Surrogate-model predictions

Be on Hf's site next to N on O's site in monoclinic HfO2 was studied in ML-HSE06, where its pair binding energy (Be_Hf(-1) + N_O(+2) → Be_Hf–N_O(+1)) equals 3.74 eV.